Neural-network predictions for materials that may not exist:

a-As–Sb–Se (4 at.% As, 17 at.% Sb and 79 at.% Se) was studied in ML-r²SCAN+rVV10 (remark: a learned potential made the glass), where its density equals 4.70 g/cm³.

Within ML-r²SCAN+rVV10, Bi and Al on each other's sites in Bi2Al4S9 (P21/m) (charge: 0) is found to have an energy to exchange two nearby atoms of 1.87 eV.

Within ML-r²SCAN+rVV10, a-AlSiZnOx (Al:Si:Zn = 74:24:2) (remark: a learned potential made the glass) is found to have a density of 2.99 g/cm³.

Within an ML model of the study of a defect (r²SCAN, against HSE06's band edges), Sᵢ in ordered Mg₀.₂₅Cd₀.₇₅O (P-43m) (remark: further charges may be stable) is found to have a defect's formation energy in mid-gap, under the growth that favours it of 1.50 eV.

Within ML-r²SCAN, B6 Hf1 Nb2 Ta1 Ti2 (P2₁) is found to have a bulk modulus of 244 GPa.

Within ML-r²SCAN, neutral V(Cd) in Cd1 O3 Pd1 Sr1 (C2/m) (Cd-rich) is found to have a defect formation energy of 2.96 eV.

Within ML-r²SCAN, a-AlYSiOx (Al:Y:Si = 46:29:25) (remark: a learned potential made the glass) is found to have a formation energy of -3.28 eV/atom.

Within ML-HSE06 + spin-orbit coupling, Si₀.₈₁₂₅Ge₀.₀₆₂₅Sn₀.₁₂₅/SiGe (Ge content 12.5%), pseudomorphic on Si₀.₇₅Ge₀.₂₅(001) (remark: this method failed a lab check) is found to have a hole barrier from the first layer into the second of 0.37 eV.

amorphous Mo93B7 oxide was studied in ML-r²SCAN+rVV10 (remark: a learned potential made the glass), where its Young's modulus equals 40.6 GPa.

the TaC/diamond(100) contact was studied in ML-r²SCAN with HSE06 band edges (remark: this method failed a lab check), where its electron barrier equals 4.28 eV.

The (101) surface plane of Ir1 O4 Rh1 (I4₁md) was studied in ML-r²SCAN, where its work function equals 5.63 eV.

Within ML-r²SCAN, Pd2 Tc1 Zr3 (P4/mmm) is found to have a resistivity at 300 K of 25.9 μΩ cm.

Within ML-r²SCAN+rVV10, TiN(001)/Ca-ended CaSnO₃(010) (orthorhombic perovskite type) (remark: this method failed a lab check) is found to have a work of separation of 1.04 J/m².

Ga4 La1 Nd3 O12 (Pm) was studied in ML-HSE06, where its electronic permittivity equals 4.23.

F2 I1 Mg1 Na1 (Pnma) was studied in ML-r²SCAN, where its energy of formation equals -2.76 eV per atom.

Within ML-r²SCAN+rVV10, Fm-3m Ag(111)/R-3c RhF₃(01-12) (remark: this method failed a lab check) is found to have a work of separation of 1.31 J/m².

Ga–Si–B amorphous alloy (63 at.% Ga, 11 at.% Si and 26 at.% B) was studied in ML-r²SCAN (remark: a learned potential made the glass), where its formation energy equals 0.20 eV/atom.

a-Zr–Sb–Se (23 at.% Zr, 15 at.% Sb and 62 at.% Se) was studied in ML-r²SCAN+rVV10 (remark: a learned potential made the glass), where its density equals 5.20 g/cm³.

Within ML-r²SCAN, As2 Au1 Sb1 (C2/m) is found to have an energy of formation of 0.01 eV per atom.

Within ML-HSE06, Al7 In1 O48 Ta16 (Fmmm) is found to have a predicted band gap of 1.10 eV.

Au(Na) in NaOH·3H₂O (P2₁/c) was studied in ML-r²SCAN+rVV10 with HSE06 band edges (remark: further charges may be stable), where its transition level above valence band (+1/0) equals 2.26 eV.

Within ML-r²SCAN, amorphous gallium magnesium scandium oxide (Mg/(Ga+Mg+Sc) = 0.11, Sc/(Ga+Mg+Sc) = 0.11) (remark: a learned potential made the glass) is found to have a formation energy of -2.44 eV/atom.

a-Ge–Sb–Te (23 at.% Ge, 6 at.% Sb and 71 at.% Te) was studied in ML-r²SCAN with HSE06's shift (remark: a learned potential made the glass; this method failed a lab check), where its predicted Tauc gap equals 0.54 eV.

P-3m1 CaMg₂As₂(0001)/P2₁/c Ba₂TiO₄(10-1) was studied in ML-r²SCAN+rVV10 (remark: this method failed a lab check), where its work of separation equals 1.02 J/m².